Surrogate-model predictions

{"compound": "orthorhombic Pt2Ge3 (100)/orthorhombic AgCu2PS4 (110)", "method": "estimated r2SCAN+rVV10", "remark": "this method failed a lab check: work of separation", "work of separation per unit area [J m⁻²]": 1.1}
{"compound": "cubic iron (110)/body-centered cubic niobium (110)", "method": "estimated r2SCAN+rVV10", "work of separation per unit area [J m⁻²]": 5}